Estimates for ideal, clean interfaces

Calculations on orthorhombic BaAg₂ (112) on top of α-Pa (101) with ML-r²SCAN+rVV10 yield a work of separation of 2.02 J/m².

With ML-r²SCAN+rVV10, we obtain for hexagonal NbB₂ (10-11) on top of orthorhombic SrZnO₂ (001) (remark: this method failed a lab check: work of separation) a work of separation of 1.47 J/m².

With ML-r²SCAN+rVV10, we obtain for monoclinic Hf₂Te (001) on top of trigonal SrMg₂N₂ (0001) (remark: this method failed a lab check: work of separation) a work of separation of 1.08 J/m².

With ML-r²SCAN+rVV10, we obtain for TaN (10-10) (P-6m2) on top of orthorhombic Nb₂C (100) a work of separation of 3.05 J/m².